Q: What does ML-r2SCAN give for KNb₃O₁₂Te₂ in Pbcm, no. 57?
A: The m_h is 5.1 mₑ.

Q: What does ML-r2SCAN give for RuY₁₁F₃₆ in P1, no. 1?
A: The m_h is 47 mₑ.

Q: What does ML-r2SCAN+rVV10 give for HfGaF₅ in Immm, no. 71?
A: The m_h is 1.74 mₑ.

Q: What does ML-r2SCAN+U give for SnHgBi₂O₆ in P2₁/c, no. 14?
A: The m_h is 2.67 mₑ.